At the ML-r²SCAN level, La11Ag4Al9 (space group Cmmm, orthorhombic) shows a modulus of elasticity in shear of 27 GPa.
According to ML-r²SCAN, Th2ZrPa2FeTc2 (space group Cmcm) has a modulus of elasticity in shear of 36 GPa.